# Properties predicted by machine learning for real and hypothetical materials

| formula | symmetry | case | functional | remark | result |
|---|---|---|---|---|---|
| In<sub>0.8125</sub>Ga<sub>0.1875</sub>As/GaAs<sub>0.5</sub>Sb<sub>0.5</sub> heterojunction on a (110) InP substrate | - | - | ML-HSE06 with spin–orbit coupling | this method failed a lab check | band offset CBM(GaAs<sub>0.5</sub>Sb<sub>0.5</sub>) − CBM(In<sub>0.8125</sub>Ga<sub>0.1875</sub>As) 0.52 eV |
| Mg<sub>4</sub>PuCa<sub>2</sub>P<sub>16</sub>N<sub>32</sub> | No. 14 | T = 300 K | ML-r2SCAN meta-GGA | - | lattice thermal conductivity without isotope scattering 6.5 W/(m K) |
| C<sub>2</sub>H<sub>6</sub>Cd | No. 14 | - | ML-r2SCAN+rVV10 | - | E<sub>f</sub> -0.04 eV per atom |
| Sn(100) deposited on baddeleyite-type ZrO<sub>2</sub>(001) | - | - | ML-r2SCAN+rVV10 | this method failed a lab check | separation work 0.62 J m-2 |
| AlCa<sub>6</sub>P<sub>3</sub>Si<sub>6</sub>S<sub>24</sub> | No. 15 | - | ML-r2SCAN+U | - | hole eff. mass 5.9 m_e |
| Mo<sub>4</sub>Se<sub>2</sub>C<sub>3</sub> | No. 187 | - | ML-r2SCAN meta-GGA | - | B<sub>0</sub> 114 GPa |
| TlSi<sub>9</sub> | No. 166 | - | ML-r2SCAN meta-GGA | - | room-temperature resistivity 37.4 μΩ cm |
| Zn<sub>2</sub>MgTe<sub>3</sub> | No. 9 | (010)-oriented surface, from the bulk band edges | ML-HSE06 hybrid DFT | - | IP 5.88 eV |
| ZnAgBSe<sub>3</sub> | No. 4 | - | ML-r2SCAN+rVV10 | - | B<sub>0</sub> 61 GPa |
| AgCuNd | No. 12 | V<sub>Ag</sub> migration, path: the easiest | ML-r2SCAN on a learned potential's paths | - | migration energy ΔE<sub>m</sub> 0.58 eV |
| GaS(0001) [P6<sub>3</sub>/mmc] covered by RbAu(100) [Pm-3m] | - | - | ML-r2SCAN+rVV10 with HSE06 band edges | - | band offset VBM(RbAu) − VBM(GaS) 1.76 eV |
| MoSc<sub>6</sub>O<sub>12</sub> | No. 148 | (14-50)-oriented surface, from the bulk band edges | ML-HSE06 hybrid DFT | - | IP 7.60 eV |
| amorphous 65SiO<sub>2</sub>·35TiO<sub>2</sub> | - | - | ML-r2SCAN+rVV10 | a learned potential made the glass | volumetric mass density 2.61 g/cm^3 |
| N<sub>5</sub>H<sub>4</sub> | No. 11 | - | ML-r2SCAN+rVV10 | - | estimated E<sub>gap</sub> 4.41 eV |
| BiK<sub>9</sub>P<sub>4</sub>S<sub>16</sub> | No. 18 | V<sub>P</sub><sup>0</sup> center, P-rich regime | ML-r2SCAN+rVV10 | - | defect formation energy 2.81 eV |
| 2L-Fe<sub>2</sub>Ti<sub>5</sub> (SG 15) | - | - | ML-r2SCAN+rVV10 | this method failed a lab check | work of adhesion (W<sub>ad</sub>) 0.390 J m-2 |